Estimated by a model fitted to DFT

monoclinic TiO(20-1) on fcc Pt(111); ML-estimated r²SCAN+rVV10; work of separation W$_{sep}$: 4.25 J m-2
hexagonal Ti(10-10) on orthorhombic SiS$_2$(010); ML-estimated r²SCAN+rVV10 (remark: this method failed a lab check: work of separation); work of separation W$_{sep}$: 2.14 J m-2
F-43m ZnS(110) on F-43m ScPdSb(100); ML-estimated r²SCAN+rVV10; work of separation W$_{sep}$: 0.81 J m-2
Cmcm LaRh(010) on Im-3m W(100); ML-estimated r²SCAN+rVV10; work of separation W$_{sep}$: 3.17 J m-2
tetragonal HfO$_2$(001) on monoclinic InNbO$_4$(010); ML-estimated r²SCAN+rVV10; work of separation W$_{sep}$: 2.04 J m-2
rock-salt TbAs(100) on cubic LaMg(100); ML-estimated r²SCAN+rVV10; work of separation W$_{sep}$: 2.04 J m-2
tetragonal TiAl(110) on rhombohedral NaLuS$_2$(10-14); ML-estimated r²SCAN+rVV10 (remark: this method failed a lab check: work of separation); work of separation W$_{sep}$: 1.48 J m-2
hexagonal Ru(10-11) on wurtz-stannite Cu$_2$CdSiSe$_4$(010); ML-estimated r²SCAN+rVV10 (remark: this method failed a lab check: work of separation); work of separation W$_{sep}$: 2.1 J m-2
tetragonal V$_3$B$_2$(110) on rhombohedral PdCoO$_2$(01-12); ML-estimated r²SCAN+rVV10; work of separation W$_{sep}$: 4.37 J m-2
Pt3Sn(111) on Al-ended Nb2AlC(0001) (211 MAX structure); ML-estimated r²SCAN+rVV10 (remark: this method has passed no lab check, and failed one on pairs that react); work of separation W$_{sep}$: 3.96 J m-2
fcc Pb(110) on L12 Ni$_3$Si(100); ML-estimated r²SCAN+rVV10; work of separation W$_{sep}$: 2.86 J m-2
P4/nmm PbBrF(001) on Pna21 BiInO3(110); ML-estimated r²SCAN+rVV10; work of separation W$_{sep}$: 0.3 J m-2
γ′-Cu$_3$Al(001) on orthorhombic Pd$_3$Te$_2$(110); ML-estimated r²SCAN+rVV10; work of separation W$_{sep}$: 2.4 J m-2
P63/mmc Be(0001) on Cmcm CaAg(001); ML-estimated r²SCAN+rVV10; work of separation W$_{sep}$: 2.18 J m-2
I4/mmm Na2HgO2(001) on R-3m Ba2PCl(10-14); ML-estimated r²SCAN+rVV10; work of separation W$_{sep}$: 0.58 J m-2
film of Ni(001) on PbF$_2$(111); ML-estimated r²SCAN+rVV10 (remark: this method failed a lab check: a work of adhesion's change between two substrates); work of separation W$_{sep}$: 0.97 J m-2
Pm-3n Cr3Si(110) on F-43m InSb(100); ML-estimated r²SCAN+rVV10 (remark: this method failed a lab check: work of separation); work of separation W$_{sep}$: 3.16 J m-2
Pm-3m VRh3(110) on P2/c YTaO4(001); ML-estimated r²SCAN+rVV10 (remark: this method failed a lab check: work of separation); work of separation W$_{sep}$: 1.65 J m-2
anti-ThCr2Si2-type Gd$_2$BiO$_2$(001) on hexagonal CrSb(10-10); ML-estimated r²SCAN+rVV10; work of separation W$_{sep}$: 1.84 J m-2
MAX-phase Ti$_2$AlN(0001) on tetragonal Sn(100); ML-estimated r²SCAN+rVV10; work of separation W$_{sep}$: 3.3 J m-2
trigonal BiPO$_4$(0001) on rhombohedral RbLuSe$_2$(0001); ML-estimated r²SCAN+rVV10; work of separation W$_{sep}$: 0.57 J m-2
orthorhombic PtSi(100) on SiC(111)A [F-43m]; ML-estimated r²SCAN+rVV10 (remark: this method failed a lab check: work of separation); work of separation W$_{sep}$: 3.93 J m-2
bcc Nb(100) on L21 Co$_2$FeSi(111); ML-estimated r²SCAN+rVV10; work of separation W$_{sep}$: 4.98 J m-2
Pm-3m LaZn(100) on Fd-3m YPt2(100); ML-estimated r²SCAN+rVV10; work of separation W$_{sep}$: 3.09 J m-2